Output of a DFT surrogate (not calculations):

Task: estimate the ML-r²SCAN+rVV10 result for monoclinic In3TeSe3 (space group C2/m, monoclinic).
Answer: modulus of elasticity in shear 16 GPa

Q: What does ML-r²SCAN give for hexagonal Re6OsMn (space group P-6m2, hexagonal)?
A: The modulus of elasticity in shear is 175 GPa.

Q: What does ML-r²SCAN give for SrHf2F10 (space group C2/c)?
A: The modulus of elasticity in shear is 21 GPa.

Task: estimate the ML-r²SCAN result for hexagonal Ba3ZrGe2 (space group P-62m, hexagonal).
Answer: modulus of elasticity in shear 16 GPa